Neural-network predictions for real and hypothetical materials (not simulated directly):

ML-r2SCAN+rVV10 run on a-Nb₂O₅–ZnO–SiO₂ (38.9 mol% Nb₂O₅, 36.1 mol% ZnO, 25 mol% SiO₂) (remark: a learned potential made the glass) finished: mass density = 4.2 g cm⁻³
ML-r2SCAN+rVV10 run on (110) Tl₃NiSSe surface [I2₁3] finished: IP = 4.2 eV
ML-r2SCAN+rVV10 run on Cu (111) contact to ML ZrS₃ finished: unrelaxed interfacial cleavage energy = 1.5 J m⁻²
ML-r2SCAN+rVV10 run on monolayer PtS2 on TiTe2 finished: unrelaxed interfacial cleavage energy = 0.3 J m⁻²